Machine-learning estimates, not calculations

According to surrogate r2SCAN+rVV10, a KTbS$_{2}$ (10-14)/InP (110) junction has a work of separation (WoS) of 0.6 J/m^2.